We used a machine-learned model to estimate what the named method would give for every value below; these are not calculations or measurements. Some random noise has been added.

System: Ga on Si's site next to interstitial Pt in zinc-blende SiGe (F-43m, an ordered alloy); functional: ML-predicted HSE; pair binding energy for neutral defects (energy released on pairing): 1.2 eV.
For the Cl-Co pair (Cl_O–Co_i) in B4 OZn, the binding energy (positive if they attract) (between neutral defects) expected from ML-predicted HSE is -0.3 eV.
The ML-predicted HSE result for the pairing energy for neutral defects (energy cost of separating the pair) of a Ti interstitial defect paired with a Nb interstitial defect in 3C-carborundum (F-43m) is 2.3 eV.
With the ML-predicted HSE functional, the binding energy (positive if they attract) (between neutral defects) for a complex of a substitutional ruthenium dopant and a substitutional molybdenum dopant (RuGe–MoGe) in diamond-cubic Ge (#227) works out to about 0.99 eV.
Property: film-substrate work of separation (including relaxation, with the impurity remaining on the surface where it is more stable); system: the interface between gold (001) and lithium niobate-type lithium tantalate (10-10) containing O at an areal density of 2.8 nm^-2 (remark: this method failed a lab check: a work of adhesion's change between two substrates); ML-predicted r2SCAN+rVV10 value: about 1.12 J/m2.
If you need the binding energy E$_{b}$ (neutral defects, positive if bound) for Ga on Si's site next to interstitial Au in diamond cubic Si (Fd-3m), ML-predicted HSE gives 1.1 eV.
For a single B interstitial at the junction of TaRh<sub>3</sub> (relaxed from COD 1537859) and silicon (100) (remark: an idealized interface), the segregation energy (energy change on moving the dopant from inside the semiconductor to its most stable interface site) expected from ML-predicted r²SCAN is -2.98 eV.
Within the ML-predicted r2SCAN+rVV10 approximation, the work of separation (relaxed separated slabs minus the joined interface, per unit area, with the impurity on its preferred side) for niobium (110) deposited over a sheet density of 6.6e14 H atoms per cm² on FeB-type hafnium monosilicide (210) (remark: this method has passed no lab check, and failed one on pairs that react) takes the value 3.3 J/m2.
ML-predicted HSE binding energy of the complex for neutral pair from neutral constituents (energy released on pairing) for the (Vac$_{\mathrm{O}}$–Fe$_{\mathrm{Ti}}$) defect complex in anatase TiO$_{2}$ (I4$_{1}$/amd, tetragonal): about 2.9 eV.
Next is ruthenium (0001) in contact with molybdite-type molybdenum trioxide (100) across an interface containing S at an areal density of 5.2 nm^-2 (remark: not checked against measurements), where ML-predicted r²SCAN puts the work of separation (relaxed, with the impurity staying on whichever surface gives the lower energy) at about 0.1 J/m2.
For reference, the ML-predicted r²SCAN work of adhesion (energy per area to part the interface into relaxed surfaces, leaving the impurity where the energy is lower) for a layer of platinum (111) on a substrate of hafnium oxide (101) (tetragonal zirconia type) with 2.2 atoms/nm² of C sandwiched between them (remark: not checked against measurements) is 0.8 J/m2.
Based on ML-predicted r2SCAN+rVV10, the relaxed adhesion energy (work per area to split the interface, minimized over which surface keeps the impurity) for titanium aluminide (101)/fluorite-type calcium fluoride (111) with 11.8 atoms of Mn per square nanometre between film and substrate (remark: this method failed a lab check: a work of adhesion's change between two substrates) is estimated at 0.7 J/m2.
We report the ML-predicted r²SCAN work of separation (relaxed separated slabs minus the joined interface, per unit area, with the impurity on its preferred side) for titanium dioxide (110) (rutile type) coated with antimony (0001), with 12.5 atoms of Zr per square nanometre at the boundary (remark: not checked against measurements) as about 2.2 J/m2.
For a dopant-vacancy complex of composition BiSe2V in elemental silicon-I, ML-predicted HSE gives the total binding energy (neutral cluster relative to all its separate neutral parts, positive if bound) as 7.4 eV.
